{"formula": "Ca2 Pd1 Si3", "sg": "No. 69", "xc": "ML-r2SCAN", "second-order elastic constant C13 [GPa]": 40}
{"formula": "YHfGe3", "sg": "P63/mmc", "xc": "ML-r2SCAN", "second-order elastic constant C13 [GPa]": 56}
{"formula": "In2 Mg5 Pd3 Sc2 V1", "sg": "No. 36", "xc": "ML-r2SCAN", "second-order elastic constant C13 [GPa]": 56}
{"formula": "Co1 Eu1 Ga1", "sg": "No. 62", "xc": "ML-r2SCAN", "second-order elastic constant C13 [GPa]": 35}
{"formula": "F4 Na1 O1 Sb1", "sg": "No. 148", "xc": "ML-r2SCAN+rVV10", "second-order elastic constant C13 [GPa]": 16}
{"formula": "Sr2CaN", "sg": "Immm", "xc": "ML-r2SCAN+rVV10", "second-order elastic constant C13 [GPa]": 15}
{"formula": "YRuIn", "sg": "C2/m", "xc": "ML-r2SCAN", "second-order elastic constant C13 [GPa]": 64}
{"formula": "C3 Hf4 N2 Sc1", "sg": "No. 166", "xc": "ML-r2SCAN+rVV10", "second-order elastic constant C13 [GPa]": 115}
{"formula": "Au2 Ge1 La3", "sg": "No. 65", "xc": "ML-r2SCAN", "second-order elastic constant C13 [GPa]": 58}
{"formula": "Hf1 Ni18 O27 Pb1 Pd3", "sg": "No. 8", "xc": "ML-r2SCAN+rVV10", "second-order elastic constant C13 [GPa]": 132}
{"formula": "C18H12N6FeS4", "sg": "No. 2", "xc": "ML-r2SCAN+rVV10", "second-order elastic constant C13 [GPa]": 12}
{"formula": "BaNi2In5", "sg": "Immm", "xc": "ML-r2SCAN", "second-order elastic constant C13 [GPa]": 32}
{"formula": "K2 O9 Si3 Ti1", "sg": "No. 146", "xc": "ML-r2SCAN", "second-order elastic constant C13 [GPa]": 30}
{"formula": "N10 V13", "sg": "No. 194", "xc": "ML-r2SCAN", "second-order elastic constant C13 [GPa]": 165}
{"formula": "Co3Al2", "sg": "P-4m2", "xc": "ML-r2SCAN", "second-order elastic constant C13 [GPa]": 125}
{"formula": "La1 Mg4 Pd1", "sg": "No. 63", "xc": "ML-r2SCAN", "second-order elastic constant C13 [GPa]": 39}
{"formula": "Nb4Cr4Mo3", "sg": "C2/m", "xc": "ML-r2SCAN", "second-order elastic constant C13 [GPa]": 118}
{"formula": "La2RhNb3Ga4", "sg": "P-4m2", "xc": "ML-r2SCAN", "second-order elastic constant C13 [GPa]": 87}
{"formula": "Ag1 Mo2 O8 Y1", "sg": "No. 82", "xc": "ML-r2SCAN", "second-order elastic constant C13 [GPa]": 74}
{"formula": "Ga3 Mo1", "sg": "No. 139", "xc": "ML-r2SCAN", "second-order elastic constant C13 [GPa]": 81}
{"formula": "Bi4 Nb3 Rh1 Zr3", "sg": "No. 7", "xc": "ML-r2SCAN", "second-order elastic constant C13 [GPa]": 81}
{"formula": "Nb2 Pt1 S2 Sb4 Zn1", "sg": "No. 115", "xc": "ML-r2SCAN", "second-order elastic constant C13 [GPa]": 58}
{"formula": "SrPdP", "sg": "Pnma", "xc": "ML-r2SCAN", "second-order elastic constant C13 [GPa]": 51}
{"formula": "Sr2CdO3", "sg": "P-3m1", "xc": "ML-r2SCAN", "second-order elastic constant C13 [GPa]": 61}
{"formula": "Co1 V3 Y2", "sg": "No. 166", "xc": "ML-r2SCAN", "second-order elastic constant C13 [GPa]": 63}
{"formula": "Mg2Mn5ZnRh2", "sg": "P2/m", "xc": "ML-r2SCAN", "second-order elastic constant C13 [GPa]": 49}
{"formula": "S1 Se1 Sr2", "sg": "No. 166", "xc": "ML-r2SCAN+rVV10", "second-order elastic constant C13 [GPa]": 33}
{"formula": "Ca1 Sc2 Si2", "sg": "No. 127", "xc": "ML-r2SCAN", "second-order elastic constant C13 [GPa]": 48}
{"formula": "Ag1 Cu1 Pd2 Zn4", "sg": "No. 166", "xc": "ML-r2SCAN", "second-order elastic constant C13 [GPa]": 86}
{"formula": "C4 Hf4 Nb1", "sg": "No. 87", "xc": "ML-r2SCAN", "second-order elastic constant C13 [GPa]": 116}
{"formula": "Mn3 Ni1 Zn2", "sg": "No. 166", "xc": "ML-r2SCAN", "second-order elastic constant C13 [GPa]": 48}
{"formula": "Dy3 Ga1 Sn4", "sg": "No. 174", "xc": "ML-r2SCAN", "second-order elastic constant C13 [GPa]": 44}